Estimates from a network trained on simulations for real and hypothetical materials (not calculations).

1. Pm-3m Ti3AlN(100) on Pnnm Ti2Se(100): ML-r2SCAN+rVV10 (remark: this method failed a lab check) work of separation 2.91 J/m^2
2. film of cubic GeTe(100) on trigonal Nd₂O₂S(011̄1): ML-r2SCAN+rVV10 (remark: this method failed a lab check) work of separation 0.59 J/m^2